ML estimates:

With ML-r2SCAN+rVV10 and HSE06, we obtain for monoclinic Ca5ZnSe6 [P21, monoclinic] a static dielectric constant of 13.3.
With ML-r²SCAN, we obtain for orthorhombic BeTa2O6 [Pmn21, orthorhombic] a static dielectric constant of 45.7.
With ML-r²SCAN, we obtain for monoclinic ZnSn(VO4)2 [C2/m, monoclinic] a static dielectric constant of 11.4.
With ML-r²SCAN, we obtain for monoclinic Cu2ZnSiTeS3 [Cm, monoclinic] a static dielectric constant of 10.1.
Calculations on Ag2CdSiS2O2 [P1] with ML-r2SCAN and r2SCAN+rVV10 yield a static dielectric constant of 10.2.
Calculations on hexagonal C6O3N6 [P63/m, hexagonal] with ML-r²SCAN yield a static dielectric constant of 3.62.
Calculations on triclinic TaGa2As3O13 [P-1, triclinic] with ML-r²SCAN yield a static dielectric constant of 11.6.
With ML-r2SCAN and PBEsol+U, we obtain for triclinic LaCrCuPC2S4 [P1, triclinic] a static dielectric constant of 16.2.
With ML-r2SCANh, we obtain for YCuO2 [P63/mmc] a static dielectric constant of 9.8.
Calculations on orthorhombic AgBSeS [I212121, orthorhombic] with ML-r²SCAN yield a static dielectric constant of 9.9.
With ML-r2SCAN and r2SCAN+rVV10, we obtain for Ba3BeTe4 [P-43m] a static dielectric constant of 11.0.
With ML-r2SCAN+U and HSE06, we obtain for tetragonal Al6OF11 [P43212, tetragonal] a static dielectric constant of 7.2.
With ML-r²SCAN, we obtain for tetragonal NaTaSi2O7 [P4bm, tetragonal] a static dielectric constant of 9.4.
Calculations on triclinic Cs2Rb3NaTa2O8 [P1, triclinic] with ML-PBE0 yield a static dielectric constant of 7.9.
With ML-PBE0, we obtain for scheelite-type rubidium perrhenate a static dielectric constant of 4.94.
Calculations on orthorhombic MgGeAsP [I212121, orthorhombic] with ML-r²SCAN yield a static dielectric constant of 11.3.